Rough figures, taken from calculations and perturbed at random

crystal	symmetry	system	functional	remark	result
SnO	P4/nmm	zinc migration by the interstitial mechanism, tetragonal, charge +2	approximate r2SCAN	-	migration barrier (within the (0 0 1) plane) 0.81 eV
InGaAs2	-	0 state of interstitial Pd, ordered zinc-blende	approximate r2SCAN	-	migration energy (within the (0 0 1) plane) 0.05 eV
AlN	P63mc	0 state of the interstitial O atom, wurtzite	approximate r2SCAN	-	diffusion barrier (in all three dimensions) 1.63 eV
WS2	P63/mmc	La migration by the interstitial mechanism, bulk 2H, charge +3	approximate HSE06	r2SCAN's barrier changed by -0.44 eV from the smaller supercell to the larger, so it may not be converged in the cell's size	rate-limiting migration barrier (within the (0 0 1) plane) 1.94 eV
TiO2	-	Ga substituting Ti and migrating via a Ti vacancy with charge -5, anatase	approximate r2SCAN	The guest and the vacancy have formal charges of one sign, so they may repel, and be kept together only by the definition	long-range migration barrier (along [0 1 0]) 2.09 eV
HfZrO4	Pc	Pt interstitial [0], ordered ferroelectric	approximate HSE06	-	migration enthalpy (along [1 0 0]) 1.07 eV
Ge	-	As atom at an interstitial site, q = 0, diamond-cubic, unpaired electrons: 1	approximate r2SCAN	-	energy barrier for diffusion (excluding formation) (in all three dimensions) 0.51 eV
Ni	Fm-3m	Si_Ni + V_Ni complex, fcc	approximate r2SCAN	-	diffusion barrier (in all three dimensions) 0.96 eV
BAs	F-43m	K migration by the interstitial mechanism, zinc-blende, charge +1	approximate HSE06	-	migration barrier (in all three dimensions) 1.05 eV
SrTiO3	I4/mcm	Au(i) in charge state +1, tetragonal	approximate r2SCAN	-	migration barrier (in all three dimensions) 1.92 eV
Al2O3	-	interstitial Ge, q = 0, corundum	approximate r2SCAN	-	migration barrier (within the (0 0 1) plane) 1.97 eV
GaSb	F-43m	hafnium migration by the interstitial mechanism, zinc-blende, charge +1, unpaired electrons: 3	approximate r2SCAN	If the spin changes on the way, to 1 unpaired electrons, the barrier in r2SCAN could be as low as 1.19 eV	migration barrier (in all three dimensions) 1.52 eV
rhombohedral LaAlO3	-	diffusing Zn interstitials with charge +2	approximate HSE06	-	migration barrier (in all three dimensions) 1.29 eV
diamond	-	Sb_C-V_C pair in charge state -1	approximate r2SCAN	r2SCAN's barrier changed by -0.91 eV from the smaller supercell to the larger, so it may not be converged in the cell's size	migration barrier (in all three dimensions) 9.7 eV
zinc-blende AlAs	-	P_As-V_As pair, q = -1	approximate r2SCAN	-	migration barrier (in all three dimensions) 2.63 eV
In2O3	-	Ga on In moving with a neighbouring V_In in charge state -3, bixbyite	approximate HSE06	-	migration energy (in all three dimensions) 1.68 eV
SiGe	F-43m	migration of interstitial Ta, ordered zinc-blende, charge +1, unpaired electrons: 2	approximate r2SCAN	-	energy barrier for diffusion (excluding formation) (in all three dimensions) 2.1 eV
β-Ga2O3	-	Be substituting Ga and migrating via a Ga vacancy carrying total charge -4	approximate r2SCAN	The guest and the vacancy have formal charges of one sign, so they may repel, and be kept together only by the definition	kinetic barrier to long-range diffusion (along [0 0 1]) 2.06 eV
Ir	-	Ru_Ir–V_Ir complex, fcc	approximate r2SCAN	-	migration barrier (in all three dimensions) 2.68 eV
SiO2	P3221	diffusing Au interstitials [+1], α-quartz	approximate r2SCAN	-	migration enthalpy (along [0 0 1]) 0.03 eV
3C-SiC	-	mobile interstitial Sn with charge +2	approximate r2SCAN	The final single points moved r2SCAN's barrier by +0.29 eV, so it depends on the k-points, or on which electronic state a run finds; In r2SCAN another form that isn't compact lies up to 0.3 eV below the one that the barrier counts from; At the lowest form or the saddle a carrier is only weakly bound, and spreads over much of the supercell; At the highest saddle the closed shell isn't the lowest electronic state	energy barrier for diffusion (excluding formation) (in all three dimensions) 4.13 eV
GeO2	P42/mnm	interstitial iron diffusion, rutile, charge +3, unpaired electrons: 1	approximate r2SCAN	By the program's test, r2SCAN's top is a crossing of two electronic states, and not a smooth saddle; If the spin changes on the way, to 3 unpaired electrons, the barrier in r2SCAN in the smaller cell could be as low as 1.03 eV; If the spin changes on the way, to 5 unpaired electrons, the barrier in r2SCAN could be as low as 0.42 eV; In HSE06 the form with 5 unpaired electrons is 0.19 eV lower, and its own barrier is 0.32 eV	kinetic barrier to long-range diffusion (along [0 0 1]) 1.99 eV
BN	P63/mmc	mobile interstitial Sb, q = +1, hexagonal, unpaired electrons: 2	approximate HSE06	-	kinetic barrier to long-range diffusion (within the (0 0 1) plane) 0.16 eV
bulk 2H-WSe2	-	Co interstitial in the +1 charge state, unpaired electrons: 2	approximate r2SCAN	-	energy barrier for diffusion (excluding formation) (within the (0 0 1) plane) 0.48 eV
Cu2O	-	mobile interstitial Mg in charge state +2, cuprite	approximate r2SCAN	The lowest form's or the saddle's largest moves, in the smaller cell and then in HSE06, add up to over 0.8 Å, so HSE06's value is less sure	kinetic barrier to long-range diffusion (in all three dimensions) 0.77 eV
rock-salt TiC	-	Au(Ti) diffusing via V(Ti)	approximate r2SCAN	The search reached its limit of time before it had tried every likely hop, so a lower path is likelier than usual; The C atoms round a vacancy of Ti can bond to each other in many ways, of which a search meets only some	long-range migration barrier (in all three dimensions) 6.29 eV
La2O3	P-3m1	Fe on the La site paired with a La vacancy carrying total charge -3, hexagonal, unpaired electrons: 5	approximate r2SCAN	-	migration barrier (within the (0 0 1) plane) 1.53 eV
InP	F-43m	K migration by the interstitial mechanism, zinc-blende, charge +1	approximate r2SCAN	-	kinetic barrier to long-range diffusion (in all three dimensions) 1.15 eV
zinc-blende CdTe	-	interstitially diffusing Al, q = +1	approximate r2SCAN	-	migration barrier (in all three dimensions) 0.8 eV
LiTaO3	R3c	interstitial Pt diffusion, rhombohedral, charge 0	approximate HSE06	-	migration barrier (along [2 1 1]) 0.94 eV
GaN	P63mc	B substituting Ga and migrating via a Ga vacancy with charge -3, wurtzite	approximate r2SCAN	-	hopping barrier for long-range diffusion (in all three dimensions) 1.53 eV
TaC	Fm-3m	Mg migration by the vacancy mechanism, rock-salt, on Ta's site, paired with a vacancy of Ta	approximate r2SCAN	The lowest form has the vacancy as far from the guest as the definition allows, so they may repel, and be kept together only by the definition	diffusion barrier (in all three dimensions) 5.31 eV